Surrogate-model predictions

## Co(0001) on CaMoO4(001) (scheelite structure)
ML-estimated r²SCAN+rVV10 results
remark: this method failed a lab check: a work of adhesion's change between two substrates
work of separation: 1.09 J m-2

## Fm-3m LaSb(100) on C2/c SrGa4O7(001)
ML-estimated r²SCAN+rVV10 results
remark: this method failed a lab check: work of separation
work of separation: 1.11 J m-2

## P-6m2 WN(10-10) on Pmna PdP2O6(010)
ML-estimated r²SCAN+rVV10 results
remark: this method failed a lab check: work of separation
work of separation: 0.95 J m-2

## P63/mmc Cd(0001) on C2/m NbTe2(10-1)
ML-estimated r²SCAN+rVV10 results
work of separation: 0.47 J m-2